amorphous La43Al43Si14 oxide / an ML model of a learned potential / ρ_mass: 4.51 g/cm3
Na2FeO2 (space group I4/mmm) / ML-DFT (r2SCAN) / hole mass: 6.9 m_0
Si2B2O7(120) (space group Pmn2_1, #31), from the bulk band edges / ML-hybrid DFT (HSE06) / VBM depth below vacuum: 9.80 eV
Y2Si2O7 (110)/SrN2O6 (100) stack, coincidence cell 2 / ML-r2SCAN+rVV10 with HSE06 band edges / hole barrier from Y2Si2O7 into SrN2O6: 1.11 eV
Cr2SiSe4 (space group Pnma, #62), Se antisite on the Si site, in the growth that favours it most / ML-r2SCAN+rVV10 with HSE06 band edges (remark: further charges may be stable) / energy of defect formation with the Fermi level at the gap centre: 1.89 eV
lithium in silver at 900 K / ML-DFT (r2SCAN) / grain boundary segregation free energy: -0.08 eV
amorphous Mg63B37 oxynitride with 27% N / ML-DFT (r2SCAN) (remark: a learned potential made the glass) / static relative permittivity: 8.5
Mn5Si3 (space group I4/mcm), (101) surface / ML-DFT (PBEsol) / specific surface energy: 2.46 J/m^2